A fitted model's guesses for real and hypothetical materials:

Calculations on PtPd3 [I4/mmm] with ML-r2SCAN meta-GGA yield a bulk modulus K of 202 GPa.
Calculations on Y35BiMo6O72 [P1] with ML-r2SCAN meta-GGA yield a bulk modulus K of 141 GPa.
Calculations on Pt7WSe16 [R-3, no. 148] with ML-r2SCAN+rVV10 yield a bulk modulus K of 58 GPa.
With ML-r2SCAN+rVV10, we obtain for KRbGePS2 [Cm, no. 8] a bulk modulus K of 22.6 GPa.
Calculations on BaLa7SbAs5S2 [Pmma, no. 51] with ML-r2SCAN+rVV10 yield a bulk modulus K of 69 GPa.
Calculations on IrCuGaAl [Cmme, no. 67] with ML-r2SCAN meta-GGA yield a bulk modulus K of 193 GPa.
Calculations on Rb2Sn3Br8 [C2/m, no. 12] with ML-r2SCAN+rVV10 yield a bulk modulus K of 14.2 GPa.
With ML-r2SCAN+rVV10, we obtain for Cd3Se2Te [Cmc21, no. 36] a bulk modulus K of 49.6 GPa.